Estimated by a model fitted to DFT

We ran ML-predicted r²SCAN+rVV10 on ScTe(10-10) on a K2PdCl4(100) substrate (remark: this method failed a lab check: work of separation) and found that its work of separation is 0.2 J m⁻².